These calculated values have been blurred a little, so none is exact

compound, space group, system, method, result
β-Si3N4, -, nearest-neighbor pair of a V_N vacancy and O on the N site, approximate HSE06, energy gain upon O_N(+1) + v_N(-1) → O_N–v_N(0) 1.62 eV
C, Fd-3m, As_C substitutional defect adjacent to the C interstitial, approximate HSE06, binding energy of the complex formed via As_C(+1) + C_i(+1) → As_C–C_i(+2) 0.07 eV